formula	symmetry	case	functional	remark	transition level above valence band (+1/0) [eV]
ordered Ga$_{0.5}$Al$_{0.5}$P	P$\bar{4}$m2	phosphorus antisite on the aluminum site (P$_{Al}$)	ML-r2SCAN with HSE06 band edges	further charges may be stable	1.45
MgCO$_3$ (magnesium carbonate)	R$\bar{3}$c	interstitial hydrogen (H$_{i}$)	ML-r2SCAN with HSE06 band edges	further charges may be stable	4.15
ordered In$_{0.875}$Ga$_{0.125}$As	F$\bar{4}$3m	arsenic antisite on the indium site (As$_{In}$)	ML-r2SCAN+rVV10 with HSE06 band edges	further charges may be stable	0.42
ZnY$_2$O$_4$ (zinc yttrium oxide)	Fd$\bar{3}$m	oxygen vacancy (V$_{O}$)	ML-HSE06 hybrid DFT	further charges may be stable	3.40
Lu$_2$(HPO$_3$)$_3$	Pnma	lutetium self-interstitial (Lu$_{i}$)	ML-HSE06 hybrid DFT	further charges may be stable	5.16
ZnV$_2$O$_6$ (zinc metavanadate)	C2/m	fluorine-on-oxygen substitution (F$_{O}$)	ML-HSE06 hybrid DFT	further charges may be stable	2.04
TiS$_2$ (titanium disulfide)	P$\bar{3}$m1	interstitial hydrogen (H$_{i}$)	ML-HSE06 hybrid DFT	further charges may be stable	0.62
Nb-Co-Bi compound Nb$_4$Co$_5$Bi$_5$	I$\bar{4}$	bismuth antisite on the cobalt site (Bi$_{Co}$)	ML-r2SCAN+rVV10 with HSE06 band edges	further charges may be stable	0.89
PdSeO3	P21/m	interstitial H	ML-r2SCAN+rVV10 with HSE06 band edges	further charges may be stable	1.29
SrLaMgTaO$_6$	Pc	chlorine-on-oxygen substitution (Cl$_{O}$)	ML-r2SCAN with HSE06 band edges	further charges may be stable	4.94
Os$_2$Si$_3$ (osmium sesquisilicide)	Pbcn	arsenic-on-silicon substitution (As$_{Si}$)	ML-r2SCAN with HSE06 band edges	further charges may be stable	1.41
Y$_2$Si$_2$O$_7$ (yttrium disilicate)	P2$_1$/c	zirconium-on-yttrium substitution (Zr$_{Y}$)	ML-r2SCAN with HSE06 band edges	further charges may be stable	5.25
RuP$_4$ (ruthenium tetraphosphide)	P$\bar{1}$	selenium-on-phosphorus substitution (Se$_{P}$)	ML-r2SCAN with HSE06 band edges	further charges may be stable	1.79
CaZrS$_3$ (calcium zirconium sulfide)	Pnma	magnesium-on-calcium substitution (Mg$_{Ca}$)	ML-HSE06 hybrid DFT	further charges may be stable	0.07
spinel zinc thioaluminate	-	iron-on-aluminum substitution (Fe$_{Al}$)	ML-HSE06 hybrid DFT	further charges may be stable	0.12
antiperovskite Sr$_3$BiN	-	lanthanum-on-strontium substitution (La$_{Sr}$)	ML-HSE06 hybrid DFT	further charges may be stable	0.92
CaYF$_5$ (calcium yttrium fluoride)	C2/c	titanium-on-yttrium substitution (Ti$_{Y}$)	ML-r2SCAN with HSE06 band edges	further charges may be stable	4.82
AgIn2AsS2	I-4m2	Mn on In's site	ML-r2SCAN+rVV10 with HSE06 band edges	further charges may be stable	0.18
Sr2YSbO6	Fm-3m	Cl on O's site	ML-HSE06 hybrid DFT	further charges may be stable	4.57
BiGa(BO$_3$)$_2$	R$\bar{3}$	silicon-on-gallium substitution (Si$_{Ga}$)	ML-r2SCAN with HSE06 band edges	further charges may be stable	4.13
Ba$_5$SrO$_6$ (barium strontium oxide)	C2/m	chlorine-on-oxygen substitution (Cl$_{O}$)	ML-r2SCAN with HSE06 band edges	further charges may be stable	3.47
BeCd$_2$Se$_2$S	Cmc2$_1$	lutetium-on-cadmium substitution (Lu$_{Cd}$)	ML-r2SCAN+rVV10 with HSE06 band edges	further charges may be stable	2.47
GaN (gallium nitride)	F$\bar{4}$3m	gallium self-interstitial (Ga$_{i}$)	ML-HSE06 hybrid DFT	further charges may be stable	3.02
BaSr$_2$MgSi$_2$O$_8$	P$\bar{3}$m1	chlorine-on-oxygen substitution (Cl$_{O}$)	ML-r2SCAN with HSE06 band edges	further charges may be stable	5.48